InGaP (In content 37.5%)–Hg0.3125Zn0.6875S0.5Se0.5 heterointerface on a (001) GaAs substrate
functional: ML-HSE06+SOC
remark: this method failed a lab check
hole barrier from the first layer into the second: 0.3 eV

In0.0625Ga0.9375As0.625Sb0.375/In0.25Al0.75As0.5625P0.4375 on InP(001)
functional: ML-HSE06+SOC
remark: this method failed a lab check
hole barrier from the first layer into the second: 0.8 eV

InGaAs (In content 18.75%)–In0.125Ga0.875As0.625Sb0.375 heterointerface on a (110) AlP substrate
functional: ML-HSE06+SOC
remark: this method failed a lab check
hole barrier from the first layer into the second: -0.5 eV

In0.375Al0.625As/In0.4375Al0.5625As on GaAs(001)
functional: ML-HSE06+SOC
remark: this method failed a lab check
hole barrier from the first layer into the second: 0.0 eV